Right, the ML-estimated fundamental gap of KZn₄Ga₅Se₁₂ is 1.9 eV.